Estimates, from a fitted model

Columns: ML-estimated Debye temperature [K]; ML-estimated heat of formation [eV/atom]
As₂Ir₁₅S₁₅ = 270 -0.35
HfGeRu = 350 -0.84
Mg₂Cd₂Cl₇ = 210 -1.79
SmSi₅Ir = 390 -0.56
La₃Ni₂B₂C₃ = 360 -0.48
Sb₀.₁Nb₀.₉CuO₃ = 330 -2.08
Fe₂.₃₁Ni₁.₆₉ = 380 -0.04
NdCo₄P₁₂ = 600 -0.59
orthorhombic Y₂.₄Zr₀.₆Ni (Pnma, orthorhombic) = 220 -0.28
Re7Mo3 = 360 0.03
Sc₄Mn₆Si₉ = 580 -0.62
Ca₂Nb₂O₉ = 440 -2.80
CaTi₂Fe₂O₈ = 590 -2.72
HfSi₀.₉₆Mg₀.₀₄Pd = 370 -0.97
LiAl₀.₆₁Fe₀.₃₉Si₂O₆ = 670 -2.95
SiRh₆ = 420 -0.27